NiHf4Te3 [P4/nmm] by ML-r2SCAN+rVV10 => total DOS at the Fermi energy 0.60 per eV per atom
Pd2PtSb [P4/mmm] by ML-r²SCAN => binding energy per atom relative to free atoms (SOC included) 4.2 eV per atom